Estimates, from a fitted model

For each compound: ML-estimated band-gap energy [eV]; ML-estimated rigidity [GPa]; ML-estimated Young's modulus [GPa]; ML-estimated T_m [K]; ML-estimated ΔH_f [eV atom⁻¹]
FeAs3 0.23 90 213 1200 -0.21
SnRu₃K₃O₉F 0.91 32 85 1300 -1.67
In₀.₇₁Al₀.₂₉P 2.08 37 95 1400 -0.47
Ba2LiCu3S5 0.56 26 65 1300 -1.23
TaRbB₂O₆ 4.49 36 88 1500 -2.79
Ca₂CoOs₀.₉₆Ta₀.₀₄O₆ 0.47 57 152 1600 -2.19
In₀.₉₆Ga₀.₀₄As 0.44 29 72 1100 -0.29
BaP₀.₈₅As₀.₁₅S₃ 3.41 15 38.3 1200 -1.35
Rb6Na3La3TiCl22 3.69 9 22.4 820 -2.32
HgCs₂Si₂H₄O₂ 3.53 9 23.1 600 -0.91
Bi₂Zn₃O₆ 2.52 32 85 1200 -1.47
Mn₀.₀₅Co₀.₉₅Ta₂O₆ (No. 136) 3.18 90 232 2000 -2.73
FeBaOTe (No. 62) 1.27 25 64 1600 -1.70
ZnMnLa₂O₆ 2.03 63 161 1900 -2.91
In₂Se₂.₇S₀.₃ (No. 169) 1.79 14 37.0 1200 -0.64
Bi₂₅VO₃₉ 2.85 29 73 1200 -1.30
Gd₄Si₃Se₄.₈S₇.₂ 2.67 23 58 1400 -1.54
TlCs₂I₅ 2.08 4.9 12.8 670 -1.09
CuHgAs₀.₉₂P₀.₀₈S₃ 1.64 19 49.2 840 -0.25
Sr2BaS3 4.02 31 76 2200 -2.43
TlBr₀.₇₅Cl₀.₂₅ 2.78 9 23.2 700 -0.94
Na₈Ge₀.₄Pb₀.₆O₆ 2.81 26 65 1200 -1.62
Ti₄Ho₂SO₁₄ 3.52 55 146 1700 -3.16
CdCs₃SbSe₄ 2.32 7.8 20.2 990 -1.03
CdMnCl₉ 1.95 6.7 17.6 400 -0.90
TlCe2CuSe3.6O0.4 1.35 24 61 1500 -1.66
Fe₄V₃O₁₂ 1.07 56 152 1600 -2.05
AgLaCsO₆ 2.13 18 46.8 1100 -1.41
Mn₀.₇Zn₀.₃GeN₂ 2.64 76 194 1600 -0.40
Na₆Mg₀.₇Hg₀.₃S₄ 3.05 17 41.9 1200 -1.27
RuBr₂O 1.01 18 46.3 700 -0.68
Ba0.08Sr0.92O2 4.34 41 100 1500 -2.23